These notes report only estimates from a machine-learned model of what the named methods would give, not calculations or measurements. Some random noise has been added.

Modelling Cu(001) on W5Si3(101) (W5Si3 structure) with a sheet density of 1.2e15 N atoms per cm² between them (remark: this method has passed no lab check, and failed one on pairs that react) with ML-r2SCAN+rVV10, one finds that the relaxed work of separation (cost per unit area of detaching the film, with the impurity on the more favourable face) is about 2.00 J/m².
The predicted relaxed work of separation for an overlayer of Pt(001) on delafossite-type PdCoO2(01-12) with a sheet density of 1.2e15 C atoms per cm² at the buried interface (remark: not checked against measurements), using ML-r2SCAN, is 1.7 J/m2.
The predicted relaxed work of separation for Rh(111) bonded to MnP-type PtSi(011) with an amount of F equivalent to 0.25 ML in between (remark: not checked against measurements), using ML-r2SCAN, is about 0.9 J/m2.
We report the ML-r2SCAN+rVV10 relaxed adhesion energy (work per area to split the interface, minimized over which surface keeps the impurity) for the interface between Nb(110) and rock salt-type LiF(110) containing 0.56 ML of C (remark: this method failed a lab check: a work of adhesion's change between two substrates) as 0.9 J/m².
ML-r2SCAN | TiSi-ended Mn5Si3-type Ti5Si3(0001) coated with Cu(001), with 10.5 atoms of B per square nanometre at the boundary (remark: not checked against measurements) | separation energy per unit area (after relaxation, impurity kept on the side that minimizes the energy) | 2.57 J/m2
ML-r2SCAN+rVV10 | LaInO3(001) (orthorhombic perovskite structure) coated with Pt(111), with 9.2 S atoms per square nanometre at the boundary (remark: this method failed a lab check: a work of adhesion's change between two substrates) | relaxed separation energy per unit area | about 0.75 J/m²
We consider the Os(0001)/Fe2P-type Pd2Si(11-21) interface with 0.25 ML of Cl (remark: not checked against measurements), for which the ML-r2SCAN film-substrate work of separation (including relaxation, with the impurity remaining on the surface where it is more stable) is about 1.1 J/m².
ML-r2SCAN | Al(111) deposited over B at a coverage of 0.83 ML on molybdenum disilicide-type MoSi2(101) (remark: not checked against measurements) | interfacial work of separation | 1.7 J/m2
For the Au(111)/zircon-type YVO4(100) boundary decorated with a sheet density of 9.0e14 C atoms per cm² (remark: not checked against measurements), the work of separation (relaxed separated slabs minus the joined interface, per unit area, with the impurity on its preferred side) at the ML-r2SCAN level of theory is 0.11 J/m2.
ML-r2SCAN+rVV10 | the Co(0001)/VB(111) (CrB structure) interface after the addition of H impurities at 7.2e14 cm⁻² (remark: this method has passed no lab check, and failed one on pairs that react) | interfacial work of separation (both surfaces relaxed, impurity retained by the one that binds it more strongly) | 3.74 J/m²
The relaxed interfacial work of separation that ML-r2SCAN+rVV10 assigns to TiN(001) on Fe2P-type Pd2Si(11-21) with 13.2 B atoms per square nanometre where the two meet (remark: this method has passed no lab check, and failed one on pairs that react) is 2.5 J/m2.
Result for GaN(11-20) (wurtzite structure) coated with Sb(0001), with C at an areal density of 7.9 nm^-2 at the boundary (remark: this method failed its lab check), ML-r2SCAN+rVV10 level, relaxed work of separation: about 0.5 J/m².
The ML-r2SCAN+rVV10 interfacial work of separation (both surfaces relaxed, impurity retained by the one that binds it more strongly) for Pb(111) on Nb-ended aluminium diboride-type NbB2(0001) with Mn at an areal density of 4.0 nm^-2 between them (remark: this method has passed no lab check, and failed one on pairs that react) is about 3.0 J/m².
